Estimates from a network trained on simulations.

## hexagonal H₂Mo₃O₈ in P6₃mc, Dy_{H}
ML-HSE results
remark: further charges may be stable; 4f levels left out
(0/+) CTL above the VBM: 2.25 eV

## a-Sb₀.₁₆Te₀.₆Se₀.₂₄
ML-r2SCAN+rVV10 results
remark: a learned potential made the glass
energy of formation from the elements: 0.03 eV atom⁻¹

## InP(110)–Pd₃Sn interface
ML-r²SCAN results
interfacial energy per unit area (γ_int): 0.42 J m-2

## rhombohedral Fe₅Ni₃Ir₃W in R3̄m
ML-r²SCAN results
bulk elastic modulus: 231 GPa